The numbers that follow are not calculations or measurements: all are machine-learned estimates of what the specified method would give. Some random noise has been added.

ML-hybrid DFT (HSE06) binding energy E_b (positive means attraction) for neutral pair from neutral constituents for an Au interstitial paired with a vanadium interstitial in zinc-blende SiGe (F-43m, #216, long-range-ordered alloy): about 1.35 eV.
This section concerns interstitial O next to interstitial Ta in zinc-blende SiGe (F-43m, an ordered alloy), whose binding energy (positive if they attract) (between neutral defects) in ML-hybrid DFT (HSE06) is 0.52 eV.
The short answer is that the ML-hybrid DFT (HSE06) binding energy Eb (neutral defects, positive = bound) for Zn on Si's site next to interstitial N in zinc-blende SiGe (F-43m, an ordered alloy) is about 0.9 eV.
Here the interstitial detachment energy (cost of moving the added interstitial far from the cluster, all species neutral) for one Sc atom in an interstitial position attached to a monovacancy with one Te substituted in its first shell in diamond cubic elemental silicon (Fd-3m) is given by ML-hybrid DFT (HSE06) as 3.0 eV.
The ML-hybrid DFT (HSE06) prediction for the interstitial detachment energy (cost of moving the added interstitial far from the cluster, all species neutral) of diamond-cubic Ge (Fd-3m, no. 227) containing interstitial Mn attached to a vacancy whose nearest neighbours include three Se is 2.13 eV.
ML-hybrid DFT (HSE06) incremental binding energy (separate cluster and interstitial minus the combined complex, all neutral) for a single Cl interstitial attached to the Zn2V complex in diamond cubic silicon (Fd-3m): about 4.9 eV.
In ML-hybrid DFT (HSE06), the total vacancy-dopant binding energy associated with the dopant-decorated vacancy C2Be2V in Si (remark: all defects neutral) is 3.5 eV.
Checked the ML-hybrid DFT (HSE06) pairing energy (positive means attraction) for neutral defects for Al on Ge's site next to Se on Si's site in zinc-blende SiGe (F-43m, an ordered alloy) and got 1.6 eV.
The ML-hybrid DFT (HSE06) value of the interstitial trapping energy for a vacancy decorated with one In on adjacent substitutional sites in germanium with a single Al interstitial attached (remark: all defects neutral) is about 3.9 eV.
Note that the ML-hybrid DFT (HSE06) binding energy of the complex (neutral defects, energy cost of separating the pair) for La on Si's site next to interstitial Au in zinc-blende SiGe (F-43m, an ordered alloy) is 2.0 eV.
ML-hybrid DFT (HSE06) predicts the trap binding energy (last interstitial only, all species neutral, positive if trapped) for Mo at an interstitial site trapped by the TeV complex in diamond-cubic germanium (Fd-3m) to be 2.57 eV.
